Values estimated by a neural network for real and hypothetical materials:

When P63/mmc NiSb(10-10) on Fm-3m PbTe(100) is calculated with ML-r²SCAN+rVV10 with HSE06 band edges (remark: this method failed a lab check), the E_c − E_F at the interface is -0.01 eV.
When Fm-3m ErAs(100) on Fm-3m LaN(100) is calculated with ML-r²SCAN+rVV10 with HSE06 band edges (remark: this method failed a lab check; 4f levels left out), the E_c − E_F at the interface is -0.29 eV.
When CuAu(001)/CuAlTe₂(110) is calculated with ML-r²SCAN+rVV10 with HSE06 band edges (remark: this method failed a lab check), the E_c − E_F at the interface is 1.33 eV.
When MgPd(110)/rhombohedral Al₂O₃(01-12) is calculated with ML-r²SCAN+rVV10 with HSE06 band edges (remark: this method failed a lab check), the E_c − E_F at the interface is 3.64 eV.
We ran ML-r²SCAN+rVV10 with HSE06 band edges on Au(111)/RbSmS₂(10-11) (remark: this method failed a lab check; 4f levels left out) and found that its E_c − E_F at the interface is 1.22 eV.
When PtSe₂(0001)/BaMg₂Sb₂(0001) is calculated with ML-r²SCAN+rVV10 with HSE06 band edges (remark: this method failed a lab check), the E_c − E_F at the interface is 1.12 eV.
We ran ML-r²SCAN+rVV10 with HSE06 band edges on PdSb₂(100)/PbO(100) (remark: this method failed a lab check) and found that its E_c − E_F at the interface is 1.71 eV.
When Cr₂AlC(10-10)/SrTiO₃(100) is calculated with ML-r²SCAN+rVV10 with HSE06 band edges (remark: this method failed a lab check), the E_c − E_F at the interface is 0.27 eV.
We ran ML-r²SCAN+rVV10 with HSE06 band edges on C2/m Ni3Sn4(001) on Fd-3m CaB2O4(100) (remark: this method failed a lab check) and found that its E_c − E_F at the interface is 3.12 eV.
When Al(100)/SrO₂(001) is calculated with ML-r²SCAN+rVV10 with HSE06 band edges (remark: this method failed a lab check), the E_c − E_F at the interface is 2.40 eV.
When Pm-3m HoHg(111) on Pm-3m BaZrO3(100) is calculated with ML-r²SCAN+rVV10 with HSE06 band edges (remark: this method failed a lab check; 4f levels left out), the E_c − E_F at the interface is 0.30 eV.
We ran ML-r²SCAN+rVV10 with HSE06 band edges on Pt₂B(0001)/CdTe(111)B (remark: this method failed a lab check) and found that its E_c − E_F at the interface is 0.47 eV.